Neural-network predictions:

HoZrN2 (R-3m)
functional: ML-r²SCAN
imaginary part of the dielectric constant due to interband transitions at 5 eV: 4.54

CePdAg (P-62m)
functional: ML-r²SCAN
imaginary part of the dielectric constant due to interband transitions at 5 eV: 6.49

Sr5Au2N2 (C2/m)
functional: ML-r2SCAN+rVV10
imaginary part of the dielectric constant due to interband transitions at 5 eV: 3.78

Tb4Y16As6PtSe13 (Fmm2)
functional: ML-r²SCAN
imaginary part of the dielectric constant due to interband transitions at 5 eV: 8.23

La3Au2Zn (P4/mmm)
functional: ML-r²SCAN
imaginary part of the dielectric constant due to interband transitions at 5 eV: 8.01

Fe2RhAl (P4/mmm)
functional: ML-r²SCAN
imaginary part of the dielectric constant due to interband transitions at 5 eV: 6.95

Ni2Pt (Cmcm)
functional: ML-r²SCAN
imaginary part of the dielectric constant due to interband transitions at 5 eV: 5.16

Pd6AuSb (P4/mmm)
functional: ML-r²SCAN
imaginary part of the dielectric constant due to interband transitions at 5 eV: 5.59

U2Au8Al (Immm)
functional: ML-r²SCAN
imaginary part of the dielectric constant due to interband transitions at 5 eV: 7.61

Ga2Al5 (C2/m)
functional: ML-r²SCAN
imaginary part of the dielectric constant due to interband transitions at 5 eV: 1.16

Zn3In12Ga2Cu4 (P3)
functional: ML-r²SCAN
imaginary part of the dielectric constant due to interband transitions at 5 eV: 2.20

Zr3AuN (Pm-3m)
functional: ML-r²SCAN
imaginary part of the dielectric constant due to interband transitions at 5 eV: 7.76

Ac12Sb6P5C2N6 (Cmmm)
functional: ML-r2SCAN+rVV10
imaginary part of the dielectric constant due to interband transitions at 5 eV: 8.27

BaMg2InSn2 (P-3m1)
functional: ML-r²SCAN
imaginary part of the dielectric constant due to interband transitions at 5 eV: 3.61

NiPd6Au2 (Fmmm)
functional: ML-r²SCAN
imaginary part of the dielectric constant due to interband transitions at 5 eV: 4.99

CrLa2CoN (P4/mmm)
functional: ML-r²SCAN
imaginary part of the dielectric constant due to interband transitions at 5 eV: 6.30

TaCuSiPt9 (P4/mmm)
functional: ML-r²SCAN
imaginary part of the dielectric constant due to interband transitions at 5 eV: 7.64

Sr3Rh2P4 (C2/m)
functional: ML-r²SCAN
imaginary part of the dielectric constant due to interband transitions at 5 eV: 6.13

Zr4Zn2CAs (P-3m1)
functional: ML-r²SCAN
imaginary part of the dielectric constant due to interband transitions at 5 eV: 9.0

La3YZn12Fe8 (P-3m1)
functional: ML-r²SCAN
imaginary part of the dielectric constant due to interband transitions at 5 eV: 6.89

Ti3Ir4Ge2Si2 (Cmcm)
functional: ML-r²SCAN
imaginary part of the dielectric constant due to interband transitions at 5 eV: 9.8

Sm2Ta9ZnSn8Rh4 (P-42m)
functional: ML-r²SCAN
imaginary part of the dielectric constant due to interband transitions at 5 eV: 11.5

Nb15InNi14Sn2 (C2/m)
functional: ML-r²SCAN
imaginary part of the dielectric constant due to interband transitions at 5 eV: 10.6

Hf3In2GeB6Ru12 (Cmm2)
functional: ML-r²SCAN
imaginary part of the dielectric constant due to interband transitions at 5 eV: 12.5

Ca9Y3Si2Ge6Au12 (P-1)
functional: ML-r²SCAN
imaginary part of the dielectric constant due to interband transitions at 5 eV: 6.44

CoPd6Zn (P2/m)
functional: ML-r²SCAN
imaginary part of the dielectric constant due to interband transitions at 5 eV: 5.38

Sr2CrZrO6 (Fm-3m)
functional: ML-r²SCAN
imaginary part of the dielectric constant due to interband transitions at 5 eV: 3.67

Cr5B3 (I4/mcm)
functional: ML-r²SCAN
imaginary part of the dielectric constant due to interband transitions at 5 eV: 11.3

Ba2NiPdIn4 (Amm2)
functional: ML-r²SCAN
imaginary part of the dielectric constant due to interband transitions at 5 eV: 4.79

Li5Ir3 (Fmmm)
functional: ML-r²SCAN
imaginary part of the dielectric constant due to interband transitions at 5 eV: 4.94

Pt2Zn (P2/m)
functional: ML-r²SCAN
imaginary part of the dielectric constant due to interband transitions at 5 eV: 5.96

SrPt2Au10 (Fmmm)
functional: ML-r²SCAN
imaginary part of the dielectric constant due to interband transitions at 5 eV: 5.27